Calculated results with some random noise added

According to approximate HSE06, Al at a Si site paired with a Sc atom occupying a Si site in 4H-SiC in P63mc has a distance of the 0/-1 level below the conduction band of 3.61 eV. At the approximate HSE06 level, the O monovacancy as a nearest neighbour of Al at a site normally held by Hf in polar orthorhombic HfO2 shows an energy of the 0/-1 transition above the valence band top of 4.73 eV. At the approximate HSE06 level, Ge replacing an Al atom next to an O_i interstitial in α-Al2O3 shows a transition level for -1/-3 relative to the VBM of 6.01 eV. At the approximate HSE06 level, one S atom in place of a host O atom paired with F occupying one O site at nearest-neighbour distance in β-Ga2O3 shows a binding energy for all-neutral constituents of 0.57 eV. According to approximate HSE06, one P atom in place of a host Si atom next to Sb occupying one Si site in diamond cubic Si has a location of ε(+1/0) above the valence band edge of 0.46 eV. At the approximate r2SCAN level, vacancy-mediated As_N (V_N partner), q = +1 in GaN (wurtzite) shows an energy barrier for diffusion (excluding formation) (in all three dimensions) of 4.36 eV. At the approximate r2SCAN level, Cr migration by the interstitial mechanism in BN in F-43m (zinc-blende, charge 0) (remark: At the highest saddle the closed shell isn't the lowest electronic state) shows a migration barrier (in all three dimensions) of 4.08 eV. At the approximate HSE06 level, a complex of Y on the Hf sublattice and substitutional N on the O site at nearest-neighbour separation in HfZrO4 in Pc (an ordered alloy) (remark: N_O–Y_Hf(+1) is lower with its parts further apart) shows an energy of the +1/0 transition above the valence band top of 1.68 eV.